## Sc2Mn5Mo18Os3 (No. 65), (010) facet
ML-r2SCAN results
surface energy: 2.61 J/m2

## RbBa4H6Br3 (P-3m1), (10-11) surface
ML-r2SCAN+rVV10 results
surface energy: 0.44 J/m2

## PtGa (No. 221), (100) facet
ML-r2SCAN results
surface energy: 0.92 J/m2

## YTa2O5N (No. 62), (102) facet
ML-PBEsol results
surface energy: 1.31 J/m2